Estimated by a model fitted to DFT

## RuAl(110) deposited on PbWO4(101)
ML-r2SCAN+rVV10 results
remark: this method failed a lab check: a work of adhesion's change between two substrates
work of separation W_sep: 0.75 J/m^2

## Al3Sc(111) deposited on YF3(001)
ML-r2SCAN+rVV10 results
remark: this method failed a lab check: a work of adhesion's change between two substrates
work of separation W_sep: 0.8 J/m^2

## Cd(0001) deposited on Bi2O3(−101)
ML-r2SCAN+rVV10 results
remark: this method failed a lab check: a work of adhesion's change between two substrates
work of separation W_sep: 0.57 J/m^2

## cubic YbHg(110) deposited on rhombohedral RbErS2(0001)
ML-r2SCAN+rVV10 results
remark: this method failed a lab check: work of separation
work of separation W_sep: 0.35 J/m^2

## Pbam Ru5Si3(100) on Pm-3m KZnF3(100)
ML-r2SCAN+rVV10 results
remark: this method failed a lab check: work of separation
work of separation W_sep: 1.02 J/m^2

## Co(0001) deposited on Ti2N(111)
ML-r2SCAN+rVV10 results
remark: this method has passed no lab check, and failed one on pairs that react
work of separation W_sep: 3.65 J/m^2

## Pm-3m VTc(110) on Pnma TiSi(110)
ML-r2SCAN+rVV10 results
work of separation W_sep: 4.27 J/m^2

## tetragonal SrGa4(101) deposited on orthorhombic NiSi(111)
ML-r2SCAN+rVV10 results
work of separation W_sep: 2.39 J/m^2

## AgMg(110) on B-ended AlB2(0001) (aluminium diboride structure)
ML-r2SCAN+rVV10 results
remark: this method has passed no lab check, and failed one on pairs that react
work of separation W_sep: 2.43 J/m^2

## P6/mmm HfB2(11-20) on I4/mmm Sr4P2O(001)
ML-r2SCAN+rVV10 results
remark: this method failed a lab check: work of separation
work of separation W_sep: 1.6 J/m^2

## orthorhombic CaNb2O4(100) deposited on tetragonal SnO(001)
ML-r2SCAN+rVV10 results
work of separation W_sep: 0.8 J/m^2

## I4/m Nb21S8(110) on F-43m CuCl(110)
ML-r2SCAN+rVV10 results
remark: this method failed a lab check: work of separation
work of separation W_sep: 2.5 J/m^2